Q: What does ML-DFT (r2SCAN) give for Pd9Pb2Ge8 (space group P-3m1, No. 164)?
A: The shear modulus is 30.9 GPa.

Task: estimate the ML-DFT (r2SCAN) result for a neutral gold vacancy defect (VAu) in ZrRhPdAu (space group Pmmm, No. 47) (Au-rich).
Answer: defect formation energy 1.79 eV

Q: What does an ML model of a learned potential give for amorphous Y56Mg27Sb17 oxide?
A: The density is 4.61 g/cm³.

Q: What does ML-DFT (r2SCAN) give for CaBi (space group Pm-3m, No. 221)?
A: The resistivity at 300 K is 29.0 μΩ cm.

Task: estimate the ML-r²SCAN+rVV10 result for cubic SrF2 (110) on a rhombohedral PdCoO2 (01-12) substrate (remark: this method failed a lab check).
Answer: work of separation 0.66 J/m²

Task: estimate the ML-r²SCAN with HSE06's shift result for non-crystalline Si0.48Al0.45Ca0.07O1.39N0.21 (remark: a learned potential made the glass; this method failed a lab check).
Answer: estimated Tauc gap 5.84 eV

Task: estimate the ML-DFT (r2SCAN) result for Sc8NiAgAu6 (space group P4/mmm, No. 123).
Answer: estimated band gap 0.00 eV

Task: estimate the ML-DFT (r2SCAN) result for a (114)-oriented surface of Be2GeZrN4 (space group P-4m2, No. 115).
Answer: surface energy 1.70 J/m²

Q: What does ML-DFT (r2SCAN) give for Ba7PaNb2MoO18 (space group P1, No. 1)?
A: The mean electron mass is 13.9 electron masses.

Q: What does ML-r²SCAN+rVV10 give for orthorhombic LaScO3 (001) on an orthorhombic CrSBr (001) substrate (remark: this method failed a lab check)?
A: The work of separation is 0.31 J/m².

Task: estimate the ML-r²SCAN+rVV10 result for rhombohedral NaTmS2 (0001) on a rhombohedral Y6WO12 (01-12) substrate (remark: this method failed a lab check).
Answer: work of separation 1.28 J/m²

Task: estimate the ML-HSE06+SOC result for Al0.125In0.875Sb/Ga0.25In0.75Sb, coherently strained to (001)-oriented GaSb (remark: this method failed a lab check).
Answer: electron barrier from the first layer into the second -0.18 eV

Task: estimate the ML-r²SCAN+rVV10 result for Si22H30SrO10 (space group P-1, No. 2).
Answer: hole mass 6.1 m_e

Task: estimate the ML-hybrid DFT (HSE06) result for lanthanum on the oxygen site (LaO) in SnTa4O11 (space group P2/c, No. 13) (remark: further charges may be stable).
Answer: transition level above valence band (+1/0) 2.43 eV

Q: What does ML-DFT (r2SCAN) give for a-SiO2/a-HfO2 (oxide layer: 75% Ca + 25% Mo) (remark: a learned potential made the glass; this method failed a lab check; the HfO2 is largely crystalline)?
A: The threshold shift is -0.673 V.

Task: estimate the ML-DFT (r2SCAN) result for a (041)-oriented surface of La2Mg3Cu9 (space group C222, No. 21).
Answer: work function 3.36 eV